Estimates from a network trained on simulations for materials that may not exist

formula, symmetry, functional, spectral width of the indefinite-permittivity range [eV]
CaLa3Y3AgTe10, No. 123, ML-r2SCAN+rVV10, 0.177
Ti4Ta2Cr intermetallic, No. 2, ML-r2SCAN meta-GGA, 0.000
Hf4Co3Ag8Ru3 intermetallic, No. 107, ML-r2SCAN meta-GGA, 0.000
Bi6IrSn2 intermetallic, No. 189, ML-r2SCAN meta-GGA, 0.000
tantalum nickel indium selenide (Ta2Ni4InSe), No. 123, ML-r2SCAN meta-GGA, 0.000
In3LaAu2 intermetallic, No. 26, ML-r2SCAN meta-GGA, 0.000
CoIr8 intermetallic, No. 139, ML-r2SCAN meta-GGA, 0.000
Ca2IrRh3Mo4 intermetallic, No. 115, ML-r2SCAN meta-GGA, 0.000